These calculated values have been blurred a little, so none is exact

approximate HSE06 gives the first-neighbour pair formed by As at a site normally held by Si and S occupying one C site in 4H-SiC a fixed-charge binding energy for As_Si(+1) + S_C(+1) → As_Si–S_C(+2) of -0.61 eV. approximate HSE06 gives Al on Zr's site next to Si on Zr's site in monoclinic ZrO2 (remark: the host may rearrange around Al_Zr–Si_Zr(+1)) a defect-pair binding energy for Al_Zr(0) + Si_Zr(+1) → Al_Zr–Si_Zr(+1) of 0.95 eV.